La2Al(SH)S4 (#36) by ML-r²SCAN → r2SCAN band gap before spin-orbit correction 2.0 eV
SrNbF7 (P21/m) by ML-r²SCAN → r2SCAN band gap before spin-orbit correction 5.3 eV
Li2Sr2Si4O11 (#131) by ML-r²SCAN → r2SCAN band gap before spin-orbit correction 5.4 eV
GeAuS3 (P21/c) by ML-r²SCAN → r2SCAN band gap before spin-orbit correction 1.1 eV